Machine-learning estimates, not calculations

formula; case; method; remark; result
sapphire (Al2O3); Sb_Al-F_i complex; estimated HSE06; shallow levels aren't counted; -1/-3 thermodynamic level (from VBM) 7.35 eV
α-SnO; V_Sn-Fe_i pair; estimated HSE06; -; binding energy with the Fermi level at the valence band's top 2.49 eV